Estimates, from a fitted model

# ML-estimated band gap [eV]; ML-estimated static dielectric constant; ML-estimated melting temperature [kelvin]; ML-estimated formation enthalpy [eV/atom]; ML-estimated bulk modulus [GPa]
H4IrO6Si | 2.42 5.9 770 -1.45 59
C2/m Y1.96Sm0.04O3 | 5.68 14.2 2547 -3.94 150
F2Fe0.8Ni0.2 | 5.03 6.3 1279 -2.45 100
Ba0.01Sr0.99Te | 3.68 9.7 2099 -1.98 37
Sr0.9Zn0.1S | 3.85 10.0 2016 -2.30 56
Cs4AlP5H4O18 | 7.10 5.7 911 -2.38 29
Cu8FeGeS7 | 1.27 12.5 1192 -0.35 80
SbAs0.92Ge0.08Ru | 0.52 32.9 1351 -0.31 130
F2Mn0.8Sr0.2 | 7.60 7.8 1253 -3.19 80
BCl2Mg2NaO3 | 7.08 4.71 1205 -2.64 37
Cs3Bi0.5Sb1.5Br9 | 2.42 13.3 942 -1.31 13
Mn2MoO7Se | 3.07 10.9 1125 -1.76 58
Mg9AgI3O12F10 | 3.74 7.4 1225 -2.52 71
CeO3Y | 3.00 21.0 2538 -3.89 140
EuH1.84F0.16 | 1.74 12.1 1146 -0.98 42
BaHgSi0.4Ge0.6S4 | 3.17 11.7 1217 -1.11 38